{"formula": "CaZn2P2(0001) on top of AgAlSe2(101)", "xc": "ML-r2SCAN+rVV10 with HSE06 band edges", "E_v(CaZn2P2) - E_v(AgAlSe2) [eV]": 0.97}
{"formula": "Cu4 S3 Tl2", "sg": "C2/m", "case": "Pb_Tl, at the chemical potential limit most favorable to the defect", "xc": "ML-r2SCAN with HSE06 band edges", "remark": "further charges may be stable", "formation energy ΔE_f with the Fermi level at the center of the bandgap [eV]": 0.68}
{"formula": "Rh2P(100) grown on TaN(10-11) (P-6m2)", "xc": "ML-r2SCAN+rVV10", "remark": "this method failed a lab check", "work of separation W_sep [J/m2]": 5.61}
{"formula": "Bi2 Np9 Sb4 Te15", "sg": "P-1", "case": "V_Te", "xc": "ML-DD-RSH-CAM", "remark": "further charges may be stable", "ε(0/−1) − E_v [eV]": 0.66}
{"formula": "a-Al2O3–HfO2–Ta2O5 (36.8 mol% Al2O3, 52.9 mol% HfO2, 10.3 mol% Ta2O5)", "xc": "ML-r2SCAN+rVV10", "remark": "a learned potential made the glass", "formation energy [eV/atom]": -3.38}
{"formula": "SrGe3Si4", "sg": "R-3m", "xc": "ML-r²SCAN", "plasma frequency ω_p [eV]": 1.80}
{"formula": "O12 Tm1 Y7", "sg": "C2/c", "case": "Tm_i", "xc": "ML-HSE06", "remark": "further charges may be stable; 4f levels left out", "ε(+1/0) − E_v [eV]": 5.15}
{"formula": "Ag1 Ge1 Li7", "sg": "Pnnm", "case": "(110) surface", "xc": "ML-RPBE", "DFT (RPBE) adsorption energy for N* [eV]": -0.51}
{"formula": "VPd3/Ge(111) metal-semiconductor junction", "xc": "ML-r2SCAN with HSE06 band edges", "remark": "this method failed a lab check", "n-type SBH [eV]": 0.67}
{"formula": "Li2 O4 Tb1 Y1", "sg": "P-1", "xc": "ML-r²SCAN", "electron effective mass [m0]": 0.72}
{"formula": "Ge3 Ni14 O33 V3", "sg": "P1", "case": "(-112) surface", "xc": "an ML model of the study of adsorption in HSE06 (starting from r2SCAN's structures)", "adsorption energy E_ads of H2O calculated with the HSE06 hybrid functional [eV]": -1.03}
{"formula": "amorphous Si60Ni40 oxynitride with 27% N", "xc": "ML-r2SCAN+rVV10", "remark": "a learned potential made the glass", "ρ [g/cm3]": 3.30}
{"formula": "Cr(110) on Sr-ended SrZrO3(101) (orthorhombic perovskite structure)", "xc": "ML-r2SCAN+rVV10 with HSE06 band edges", "n-type SBH [eV]": 1.24}
{"formula": "PdHg(101) grown on SrO2(001)", "xc": "ML-r2SCAN+rVV10", "remark": "this method failed a lab check", "work of separation W_sep [J/m2]": 0.65}
{"formula": "As1 Mg1 O6 Sb1", "sg": "P-31c", "case": "(10-12) surface, from the bulk band edges", "xc": "ML-HSE06", "ionisation energy [eV]": 9.29}
{"formula": "a-S50Zn43As7", "xc": "ML-r2SCAN+rVV10", "remark": "a learned potential made the glass", "E [GPa]": 45.0}